Machine-learning estimates, not calculations

lanthanum monotelluride (100) deposited on SrTl(100) / estimated r²SCAN+rVV10 / work of separation 0.99 J/m²
YGe$_3$(010) deposited on cobalt monosilicide (100) / estimated r²SCAN+rVV10 / work of separation 2.77 J/m²
LaMg(110) deposited on chromium dioxide (101) / estimated r²SCAN+rVV10 / work of separation 3.73 J/m²
zinc fluoride (110) deposited on silver metagermanate (001) / estimated r²SCAN+rVV10 / work of separation 1.17 J/m²